At the ML-r2SCAN meta-GGA level, AgCd₂AlS₄ [I4̄] shows an electronic permittivity by r2SCAN of 5.40.